monoclinic Ba2MgUO6 (barium magnesium uranium oxide) (space group P2_1, No. 4) | ML-DFT (r2SCAN) | Debye-averaged speed of sound: 3.02 km s⁻¹
rhombohedral CuNi2Pt3O8 (copper nickel platinum oxide) (space group R3m, No. 160) | ML-DFT (r2SCAN) | Debye-averaged speed of sound: 2.63 km s⁻¹
NdMn4In8 (space group I4/mmm) | ML-DFT (r2SCAN) | Debye-averaged speed of sound: 2.39 km s⁻¹
tetragonal Ga2BiSb (gallium bismuth antimonide) (space group I-42d, No. 122) | ML-r2SCAN+rVV10 | Debye-averaged speed of sound: 2.37 km s⁻¹
cubic Sr4SmMo3O9 (strontium samarium molybdenum oxide) (space group Pm-3n, No. 223) | ML-DFT (r2SCAN) | Debye-averaged speed of sound: 3.74 km s⁻¹
tetragonal ZnSc2NiIr2In3 (space group P-4m2, No. 115) | ML-DFT (r2SCAN) | Debye-averaged speed of sound: 2.22 km s⁻¹
trigonal Ba4Ca9Ga3Br2N11 (space group P31c, No. 159) | ML-DFT (r2SCAN) | Debye-averaged speed of sound: 3.30 km s⁻¹
Hf3Co2Zn3 (space group Cmcm) | ML-DFT (r2SCAN) | Debye-averaged speed of sound: 2.23 km s⁻¹
orthorhombic Cu2Zn2O3 (copper zinc oxide) (space group Pca2_1, No. 29) | ML-DFT (r2SCAN) | Debye-averaged speed of sound: 2.31 km s⁻¹
tetragonal Ca2ScAu2 intermetallic (space group P4/mbm, No. 127) | ML-DFT (r2SCAN) | Debye-averaged speed of sound: 2.02 km s⁻¹
orthorhombic Sr2(CO3)F2 (space group Pbcn, No. 60) | ML-DFT (r2SCAN) | Debye-averaged speed of sound: 3.04 km s⁻¹
monoclinic La4SbN2P (space group P2/m, No. 10) | ML-r2SCAN+rVV10 | Debye-averaged speed of sound: 2.77 km s⁻¹
tetragonal La7Si21NiPt20Rh5 (space group I4/mmm, No. 139) | ML-DFT (r2SCAN) | Debye-averaged speed of sound: 2.71 km s⁻¹
LiFe8Al7 (space group P4/mmm) | ML-DFT (r2SCAN) | Debye-averaged speed of sound: 4.09 km s⁻¹
RbNi2TePd2 (space group C2/m) | ML-r2SCAN+rVV10 | Debye-averaged speed of sound: 1.88 km s⁻¹
cubic VFePtZn intermetallic (space group F-43m, No. 216) | ML-DFT (r2SCAN) | Debye-averaged speed of sound: 2.65 km s⁻¹
HgAs2O6 (space group P-31m) | ML-DFT (r2SCAN) | Debye-averaged speed of sound: 2.85 km s⁻¹
monoclinic PtGeOS2 (space group C2/m, No. 12) | ML-r2SCAN+rVV10 | Debye-averaged speed of sound: 1.99 km s⁻¹
orthorhombic TaV5Mo6 intermetallic (space group Immm, No. 71) | ML-DFT (r2SCAN) | Debye-averaged speed of sound: 2.94 km s⁻¹
monoclinic CaSr2(PO4)2F2 (space group C2/m, No. 12) | ML-r2SCAN+U | Debye-averaged speed of sound: 3.38 km s⁻¹
CaLaMg4 (space group F-43m) | ML-DFT (r2SCAN) | Debye-averaged speed of sound: 3.19 km s⁻¹
tetragonal Ta2Mn13Si2N (space group I4mm, No. 107) | ML-DFT (r2SCAN) | Debye-averaged speed of sound: 3.61 km s⁻¹
rhombohedral La2Zr16Zn intermetallic (space group R3, No. 146) | ML-DFT (r2SCAN) | Debye-averaged speed of sound: 2.44 km s⁻¹
tetragonal ScMgZnSi2 (scandium magnesium zinc silicide) (space group I-4m2, No. 119) | ML-DFT (r2SCAN) | Debye-averaged speed of sound: 3.96 km s⁻¹